Machine-learning estimates, not calculations

[surrogate r²SCAN+rVV10] Cmcm YGe3(010) on Fm-3m Co(111): work of interfacial separation = 3.64 J/m^2
[surrogate r²SCAN+rVV10] Fm-3m K2PtCl6(110) on Fm-3m SrF2(110): work of interfacial separation = 0.19 J/m^2
[surrogate r²SCAN+rVV10] Pa-3 CuS2(110) covered by R-3m HgIn(11-20): work of interfacial separation = 1.04 J/m^2
[surrogate r²SCAN+rVV10] Fm-3m HfB12(110) on Fm-3m Cs2TeCl6(110) (remark: this method failed a lab check: work of separation): work of interfacial separation = 0.54 J/m^2
[surrogate r²SCAN+rVV10] Pnnm CaCl2(010) covered by Im-3m Ir3Ge7(110) (remark: this method failed a lab check: work of separation): work of interfacial separation = 0.75 J/m^2
[surrogate r²SCAN+rVV10] Fm-3m InTe(110) on Fm-3m ThGe(100): work of interfacial separation = 1.15 J/m^2
[surrogate r²SCAN+rVV10] Pm-3m ThRh3(100) covered by P6_3/mmc Mo2GaC(0001): work of interfacial separation = 5.35 J/m^2
[surrogate r²SCAN+rVV10] P-3m1 HfTe2(0001) covered by Fm-3m Pd(111): work of interfacial separation = 1.27 J/m^2
[surrogate r²SCAN+rVV10] interface between Sc(0001) and IrO2(101) (rutile type) (remark: this method has passed no lab check, and failed one on pairs that react): work of separation (WoS) = 6.74 J/m^2
[surrogate r²SCAN+rVV10] P6_3/mmc MoTe2(0001) covered by F-43m BP(111)B: work of interfacial separation = 0.41 J/m^2
[surrogate r²SCAN+rVV10] Fm-3m Na2Se(111) covered by Pm-3m ScRh3(111) (remark: this method failed a lab check: work of separation): work of interfacial separation = 0.71 J/m^2
[surrogate r²SCAN+rVV10] Cmc2_1 Si2N2O(100) covered by P6_3/mmc V2AlC(0001) (remark: this method failed a lab check: work of separation): work of interfacial separation = 3.91 J/m^2